Machine-learning estimates, not calculations

According to surrogate HSE06, the Fe_{Sn}–Ga_{Sn} pair in romarchite (SnO) (remark: shallow levels aren't counted) has an E(+/0) - E_VBM of 0.18 eV.